Learned estimates of DFT results for possibly hypothetical materials (not calculations).

With ML-DFT (r2SCAN), we obtain for Y₂CuGa₂Ge (space group P6̄m2) a modulus of rigidity of 60 GPa.